YTaMo2 (Pmm2) by ML-DFT-r2SCAN => interband ε2 (3 eV) 19.7